# Surrogate-model predictions for known or invented materials (not first-principles results)

* amorphous Bi54Ni46 oxynitride with 20% N: ML-DFT-r2SCAN (remark: a learned potential made the glass) static dielectric constant 22.4
* amorphous Al0.74Hf0.18Zr0.08O0.92N0.47: ML-DFT-r2SCAN (remark: a learned potential made the glass) static dielectric constant 12.9
* amorphous Si0.8Ba0.2O0.9N0.6: ML-DFT-r2SCAN (remark: a learned potential made the glass) static dielectric constant 8.4
* amorphous S49Hf22Ge20As9: ML-DFT-r2SCAN (remark: a learned potential made the glass) static dielectric constant 16.3
* amorphous Si21Ga8Se71: ML-DFT-r2SCAN (remark: a learned potential made the glass) static dielectric constant 6.97
* amorphous Hf0.58La0.42O1.13N0.44: ML-DFT-r2SCAN (remark: a learned potential made the glass) static dielectric constant 23.8
* amorphous Hf72Ta28 oxynitride with 54% N: ML-DFT-r2SCAN (remark: a learned potential made the glass) static dielectric constant 25.9
* amorphous As52Se28La11Ge9: ML-DFT-r2SCAN (remark: a learned potential made the glass) static dielectric constant 16.8
* amorphous Ge20Se33Te47: ML-DFT-r2SCAN (remark: a learned potential made the glass) static dielectric constant 16.8
* amorphous TiO0.78N0.81: ML-DFT-r2SCAN (remark: a learned potential made the glass) static dielectric constant 36.7
* amorphous GeO2-ZnO (25 mol% ZnO, balance GeO2): ML-DFT-r2SCAN (remark: a learned potential made the glass) static dielectric constant 8.1
* amorphous Ge38Se44Te18: ML-DFT-r2SCAN (remark: a learned potential made the glass) static dielectric constant 14.3